Estimates for ideal, clean interfaces

compound	method	remark	interfacial work of separation [J/m²]
full-Heusler Co2FeAl(100) covered by hexagonal PtSn(10-11)	ML-r2SCAN+rVV10	-	3.4
Fm-3m CoSi2(110) on Pnnm Zr2Se(100)	ML-r2SCAN+rVV10	-	2.1
tetragonal CuAu(101) covered by tetragonal Ta4N5(100)	ML-r2SCAN+rVV10	-	2.2
Cd(0001) on YVO4(100) (zircon structure)	ML-r2SCAN+rVV10	this method failed a lab check: a work of adhesion's change between two substrates	0.4
Pm-3m LaAlO3(110) on Pnnm FeP2(010)	ML-r2SCAN+rVV10	-	1.2
Na(110) on Al2SiO5(001) (andalusite structure)	ML-r2SCAN+rVV10	this method failed a lab check: a work of adhesion's change between two substrates	0.9
t-ZrO2(101) covered by face-centered cubic Pd(111)	ML-r2SCAN+rVV10	this method failed a lab check: work of separation	1.4
P-3m1 PtSe2(0001) on I41/a CaWO4(101)	ML-r2SCAN+rVV10	this method failed a lab check: work of separation	0.4
anti-Ruddlesden-Popper Na4OI2(001) covered by orthorhombic KO(010)	ML-r2SCAN+rVV10	-	0.4
cubic Ge(111) covered by tetragonal Ti5Si4(100)	ML-r2SCAN+rVV10	this method failed a lab check: work of separation	2.6
Nb(110) on top of molybdenum disilicide-type WSi2(101)	ML-r2SCAN+rVV10	this method has passed no lab check, and failed one on pairs that react	4.2
orthorhombic Sc2S3(001) covered by anti-ThCr2Si2-type La2BiO2(101)	ML-r2SCAN+rVV10	this method failed a lab check: work of separation	1